orthorhombic MgGa2 (Cmcm), neutral V_Mg, Mg-rich
functional: ML-r2SCAN
ΔM_tot: -0.01 μB

tetragonal Lu2Si3O3N4 (P-421m), neutral V_O, O-rich
functional: ML-r2SCAN
ΔM_tot: 0.00 μB

cubic MnRuIrSb (F-43m), neutral V_Sb, Sb-rich
functional: ML-r2SCAN
ΔM_tot: -4.02 μB

rhombohedral Rh3Ce2S2 (R-3m), neutral V_Ce, Ce-rich
functional: ML-r2SCAN
ΔM_tot: -0.78 μB

ScI3 (Pm-3m), neutral I vacancy, I-rich
functional: ML-r2SCAN
ΔM_tot: 1.05 μB

triclinic Ca(HSO4)2 (P-1), neutral V_H, H-rich
functional: ML-r2SCAN+rVV10
ΔM_tot: 0.98 μB

rhombohedral OCo2 (R-3m), neutral V_O, O-rich
functional: ML-r2SCAN
ΔM_tot: 0.08 μB

Hf5Al4 (P63/mcm), neutral Al vacancy, Al-rich
functional: ML-r2SCAN
ΔM_tot: 0.00 μB

Cs2Pd2Ag (R-3m), neutral Cs vacancy, Cs-rich
functional: ML-r2SCAN
ΔM_tot: 0.02 μB

Sr6CaZr(AlO3)6 (R-3), neutral Sr vacancy, Sr-rich
functional: ML-r2SCAN
ΔM_tot: 1.86 μB

triclinic nickel metavanadate, neutral Vac_O, O-rich
functional: ML-r2SCAN+U
ΔM_tot: 1.92 μB

cubic TaCu7 (Im-3m), neutral V_Ta, Ta-rich
functional: ML-r2SCAN
ΔM_tot: 0.00 μB

monoclinic ordered TiGe0.25Si0.75 (P21/m), neutral V_Ti, Ti-rich
functional: ML-r2SCAN
ΔM_tot: 0.00 μB

filled skutterudite CaRu4Sb12, neutral V_Sb, Sb-rich
functional: ML-r2SCAN
ΔM_tot: 0.00 μB

rhombohedral aluminum sulfide (Al2S3) (R-3c), neutral V_Al, Al-rich
functional: ML-r2SCAN+rVV10
ΔM_tot: 1.07 μB

CsEuSnSe4 (P212121), neutral Se vacancy, Se-rich
functional: ML-r2SCAN+rVV10
ΔM_tot: 0.15 μB

GaIn7N8 (Cm), neutral In vacancy, In-rich
functional: ML-r2SCAN
ΔM_tot: 1.84 μB

orthorhombic TiRu7O16 (Immm), neutral V_Ru, Ru-rich
functional: ML-r2SCAN
ΔM_tot: 1.11 μB

trigonal Sr2Ti6O13 (P-3c1), neutral V_Sr, Sr-rich
functional: ML-r2SCAN+U
ΔM_tot: -0.04 μB

cubic niobium monoxide (NbO) (Pm-3m), neutral V_O, O-rich
functional: ML-r2SCAN
ΔM_tot: -0.01 μB

C20H12NiN2O4 (C2/c), neutral H vacancy, H-rich
functional: ML-r2SCAN+rVV10
ΔM_tot: 0.92 μB

tetragonal K8TaMo7O24 (P4/mmm), neutral V_O, O-rich
functional: ML-r2SCAN
ΔM_tot: 0.09 μB

triclinic Mg7Te4O19 (P-1), neutral V_O, O-rich
functional: ML-r2SCAN
ΔM_tot: -0.01 μB

CsZn4(CO3)3 (P2/c), neutral O vacancy, O-rich
functional: ML-r2SCAN
ΔM_tot: 0.01 μB

triclinic CsLa8AlTi3Ta8O40 (P-1), neutral V_O, O-rich
functional: ML-r2SCAN
ΔM_tot: 0.00 μB

triclinic BaMn2Si2O7 (P-1), neutral V_O, O-rich
functional: ML-r2SCAN
ΔM_tot: 0.00 μB

hexagonal platinum silicide (PtSi) (P63/mmc), neutral V_Si, Si-rich
functional: ML-r2SCAN
ΔM_tot: 0.00 μB

orthorhombic Cu2SiS3 (Cmc21), neutral V_Si, Si-rich
functional: ML-r2SCAN
ΔM_tot: 0.02 μB

orthorhombic AgS (Pnnm), neutral V_S, S-rich
functional: ML-r2SCAN
ΔM_tot: 0.00 μB

Sc3InO6 (Cmc21), neutral O vacancy, O-rich
functional: ML-r2SCAN
ΔM_tot: 0.00 μB

orthorhombic Au4SiC2 (Cmcm), neutral V_C, C-rich
functional: ML-r2SCAN
ΔM_tot: 0.00 μB

cubic YO2 (Pa-3), neutral V_O, O-rich
functional: ML-r2SCAN
ΔM_tot: -0.03 μB